Machine-learning estimates, not calculations

Crystal; Theory; Remark; Separation work [J/m^2]
Pm-3m LaMg(111) on P21 HfZrO4(102) [ferroelectric hafnia (210)]; surrogate r²SCAN+rVV10; this method failed a lab check: work of separation; 2